Approximate values from a learned model for real and hypothetical materials (not calculations)

Calculations on Ba6AlN2 (I4/mmm) with ML-r2SCAN+rVV10 yield an absorptive part of the interband relative permittivity at 5 eV of 3.2.
Calculations on SrDy6SnAu2Se14 (Pm) with ML-DFT (r2SCAN) (remark: 4f levels left out) yield a predicted band-gap deformation potential dE_g/d ln V of 1.3 eV.
With ML-DFT (r2SCAN), we obtain for YAgF4 (P3) a ∂Eg/∂p of 4 meV/GPa.
With ML-DFT (r2SCAN), we obtain for CaAuZn2Sn (Imm2) an intensity reflection coefficient at 450 nm of 55 %.
Calculations on Sr3Zr3CuO2 (P-62m) with ML-DFT (r2SCAN) yield a volume per atom of 22 A^3/atom.
Calculations on a Sb_Sn center in MgZnSn2As4 (I-4) with ML-hybrid DFT (HSE06) (remark: further charges may be stable) yield a (1-/0) charge transition level below the CBM of 0.0 eV.
Calculations on NiPd2RuRh6Au (P4/mmm) with ML-DFT (r2SCAN) yield a N(EF) including spin-orbit coupling of 1.2 per eV per atom.
Calculations on NiSe2O6F2 (P-3) with ML-r2SCAN+U yield a modulus of elasticity of 48 GPa.
Calculations on Rb2CuAuTe2 (C2/m) with ML-r2SCAN+rVV10 shifted to the HSE06 gap yield a direct absorption onset at α = 1 μm⁻¹ of 1.4 eV.
Calculations on Lu3Co2Ga3 (Cmcm) with ML-r2SCAN+rVV10 yield an absorptive part of the interband relative permittivity at 1.25 eV of 29.
Calculations on BaSi2Se5 (I-42d) (for T = 300 K) with ML-r2SCAN+rVV10 yield a κph with boundary scattering for 100 nm grains of 0.6 W/mK.
With ML-r2SCAN shifted to the HSE06 gap, we obtain for Ba2MnMoN4 (Pmmn) an ideal solar cell efficiency for a 0.5 μm thick absorber with direct absorption only of 20 %.
Calculations on Ag2Cr2GeSe6 (Cc) with ML-r2SCAN+rVV10 shifted to the HSE06 gap yield a refractive index n (λ = 589 nm) of 3.7.
Calculations on K2VPd2F (P-3m1) with ML-r2SCAN+rVV10 yield a highest magnetic moment on any atom of 1.8 μ_B.
Calculations on IrPS (Pbca) with ML-DFT (r2SCAN) yield a vibrational contribution to the free energy at 600 K of -63 meV atom⁻¹.
With ML-r2SCAN shifted to the HSE06 gap, we obtain for Li7MgCd4GaGe3O16 (P1) a RI (long-wavelength limit) of 1.8.
With ML-r2SCAN+rVV10, we obtain for Cs3Sr3In3Si2Sb6 (P-3m1) (at 300 K) a four-phonon share of heat-carrying phonon scattering in per cent of 10.
Calculations on Zr2NiGe (P2_1/m) with ML-DFT (r2SCAN) yield a magnon bandwidth of 149 meV.
Calculations on Mn5Sb (C2/m) with ML-DFT (r2SCAN) yield a current spin polarisation P of 9 %.
Calculations on BeHg2S3 (Imm2) (at 300 K) with ML-r2SCAN+rVV10 yield a 100 × κC/(κP + κC) of 13.
Calculations on BaGaAlTe4 (P6_3/mmc) with ML-r2SCAN+rVV10 yield a vibrational contribution to the free energy at 50 K of 21 meV atom⁻¹.
With ML-DFT (r2SCAN), we obtain for ZrPt5 (P-6m2) a N(EF) of 0.69 per eV per atom.
With ML-r2SCAN+U, we obtain for MoMnUO6 (P4_2nm) a highest magnetic moment on any atom of 4 μ_B.
Calculations on SrCa3Ge20 (Imma) with ML-DFT (r2SCAN) yield a bandwidth of hyperbolic dispersion of 0.03 eV.
Calculations on Zn3Rh2Pd2 (C2/m) with ML-DFT (r2SCAN) yield an Im(ε) at 633 nm of 21.
Calculations on I4Ga2O (I4/mmm) with ML-DFT (r2SCAN) yield a minimum lattice contribution to the thermal conductivity of 0.31 W/mK.
Calculations on amorphous Fe70Si30 oxide with ML-r2SCAN+rVV10 (remark: a learned potential made the glass) yield an average bond length of 1.89 angstrom.
With ML-DFT (r2SCAN), we obtain for Pt5Sc2Al2 (P-1) an elastic anisotropy index Aᵁ of 0.8.
Calculations on ThZrMn4Si4 (P4/mmm) with ML-DFT (r2SCAN) yield a maximum plasma frequency of 2.4 eV.
Calculations on Mn3Co2B6Os6Pt6 (P-3m1) with ML-DFT (r2SCAN) yield a total DOS at the Fermi energy of 0.42 per eV per atom.
With ML-DFT (r2SCAN), we obtain for NiSi4P4 (P1) a magnitude of the hydrostatic piezoelectric strain constant of 1.5 pC/N.
Calculations on BaRe3N6 (P-62m) with ML-DFT (r2SCAN) yield an absorptive part of the interband relative permittivity at 0.75 eV of 1.5.